Surrogate-model predictions

C2/m CuAl(10-1) on Fm-3m Al(111); ML-r2SCAN+rVV10; work per unit area to separate the interface into two free surfaces: 2.06 J/m2
NiAl(110) grown on Pd₃Te₂(010); ML-r2SCAN+rVV10; work per unit area to separate the interface into two free surfaces: 2.23 J/m2